Values estimated by a neural network for possibly hypothetical materials

ML-r²SCAN run on orthorhombic LaVAl2 (Pmma, No. 51) finished: S-wave velocity V_S = 3.01 km s⁻¹
ML-r²SCAN run on TiPdPb (F-43m) finished: S-wave velocity V_S = 2.03 km s⁻¹
ML-r²SCAN run on tetragonal Zr2FePdSb2 (I-42d, No. 122) finished: S-wave velocity V_S = 2.89 km s⁻¹
ML-r²SCAN run on monoclinic Hg4SiS6 (Cc, No. 9) finished: S-wave velocity V_S = 1.62 km s⁻¹